| Compound | Space group | Case | Theory | Remark | ΔHf (EF = E_VBM + Eg/2) [eV] |
|---|---|---|---|---|---|
| Ca2HfO4 | No. 55 | N_O, in the growth that favours it most | ML-r²SCAN with HSE06 band edges | further charges may be stable | 1.32 |